Estimates, from a fitted model

# ML-estimated volume per atom [Å³]
Sr₇Sm₃Ta₃HfO₂₁: 14.41
SrPt2Ga: 20.6
Dy₃Zn₃Cd₉As₁₁: 23.3
NdVIrO: 15.84
ZnBrF: 19.86
SmSeI: 34.6
Co₇In₂P₄: 12.73
C₈ClF₄: 13.37
Ca₂FeSeO₆: 11.79
C₃HBrS: 16.48
Rb2V3Zn2H3O12: 13.50
Cu₂Al₁.₈In₀.₂Sb₃: 21.9
SrPt₂Sn₂: 22.5
Na₂PtC₄N₄: 18.12
NiP₂O₇: 11.41
Ba2SrSb2: 42.5
Ba₄Ga₂FeO₆F₄: 15.59
Rb₅.₅Na₀.₅AlSb₃: 39.8
Cu₂BaSiS₄ (Pmn2₁, no. 31): 20.9
Tl2SeI6: 38.1
Ca5NbN5: 16.21
ZnCoPt2: 13.81
ZnFeF₅: 12.28
Tl5Hg2H4Br5: 25.2